Neural-network predictions for known or invented materials (not first-principles results):

Calculations on the (11-20) hexagonal SnLaBi surface [P63/mmc] with ML-r2SCAN+rVV10 yield a vacuum work function of 3.83 eV.
Calculations on the (10-11) rhombohedral AlV8N9 surface [R-3m] with ML-r2SCAN meta-GGA yield a vacuum work function of 4.21 eV.
With ML-r2SCAN meta-GGA, we obtain for the (211) cubic Cs3Ge surface [I-43m] a vacuum work function of 1.66 eV.
With ML-r2SCAN+D4, we obtain for the (11-21) hexagonal Zr surface [P6/mmm] a vacuum work function of 3.44 eV.
Calculations on the (11-26) rhombohedral Sc2GaFe3O2 surface [R-3m] with ML-r2SCAN meta-GGA yield a vacuum work function of 3.49 eV.
With ML-r2SCAN meta-GGA, we obtain for the (110) tetragonal CaPdHg5 surface [P4/mmm] a vacuum work function of 3.72 eV.
With ML-r2SCAN meta-GGA, we obtain for the (310) surface of La12Ti15Cu3ReSi28Ag3 [P4/m] a vacuum work function of 3.69 eV.
Calculations on the (111) cubic CaLaPt surface [F-43m] with ML-DFT (PBEsol) yield a vacuum work function of 2.64 eV.
With ML-r2SCAN+rVV10, we obtain for the (0001) trigonal Rb3SeCu2 surface [P-3m1] a vacuum work function of 2.03 eV.
With ML-r2SCAN meta-GGA, we obtain for the (103) tetragonal Zn2Fe9Ni9Ge2Au2 surface [I4mm] a vacuum work function of 4.49 eV.
With ML-r2SCAN+rVV10, we obtain for the (20-21) hexagonal WAg3 surface [P63/mmc] a vacuum work function of 4.59 eV.
With ML-r2SCAN meta-GGA, we obtain for the (12-1) triclinic Sr2Ca4Mg3Pd6 surface [P-1] a vacuum work function of 3.01 eV.